# Predictions of a model fitted to DFT for known or invented materials (not first-principles results)

ML-r²SCAN+rVV10 with HSE06 band edges run on CaCdSe2 (No. 31), cobalt replacing cadmium (CoCd) (remark: further charges may be stable) finished: trap level Et − Ev (0/-) = 2.30 eV
ML-DD-RSH-CAM run on Gd2MgZnTe5 (No. 36), missing zinc atom (VZn) (remark: further charges may be stable) finished: trap level Et − Ev (0/-) = 0.23 eV
ML-HSE06 run on InPS4 (I-4), Mn on In's site (remark: further charges may be stable) finished: trap level Et − Ev (0/-) = 0.78 eV
ML-r²SCAN with HSE06 band edges run on BiNbO4 (No. 63), niobium interstitial (Nb(i)) (remark: further charges may be stable) finished: trap level Et − Ev (0/-) = 3.24 eV
ML-HSE06 run on SrWON2 (P1), Si on N's site (remark: further charges may be stable) finished: trap level Et − Ev (0/-) = 1.16 eV
ML-r²SCAN with HSE06 band edges run on Ba2Si2Te5 (No. 33), nitrogen replacing tellurium (NTe) (remark: further charges may be stable) finished: trap level Et − Ev (0/-) = 0.42 eV
ML-r²SCAN with HSE06 band edges run on Ca2Al2Hf2O9 (No. 60), cerium replacing hafnium (CeHf) (remark: further charges may be stable) finished: trap level Et − Ev (0/-) = 4.41 eV
ML-r²SCAN+rVV10 with HSE06 band edges run on GaSe (R3m), N on Se's site (remark: further charges may be stable) finished: trap level Et − Ev (0/-) = 0.18 eV